These calculated values have been blurred a little, so none is exact.

Based on approximate DFT-r2SCAN, the segregation energy per defect for the Σ5(310) GB of Ir with the loose-site Ir atom replaced by S is estimated at about -2.2 eV.
For the hole barrier from the lower sheet into the upper of a CF/Mo₀.₂₅W₀.₇₅S₂ van der Waals heterostructure (remark: this method failed a lab check: barrier for holes), approximate r2SCAN+rVV10 with HSE06 band edges yields about 2.8 eV.
Approximate LDA (Quantum ESPRESSO, on a learned potential's structure, mesh ang: 32) | a (10-12) grain boundary in Ru with S for its tight atom | segregation energy per defect | -1.25 eV
When N migration by the interstitial mechanism in YF3 (Pnma, orthorhombic, charge -3) (remark: r2SCAN's barrier changed by +0.31 eV from the smaller supercell to the larger, so it may not be converged in the cell's size) is treated with approximate DFT-r2SCAN, the upper bound on the migration barrier (within the (1 0 0) plane) is about 2.04 eV.
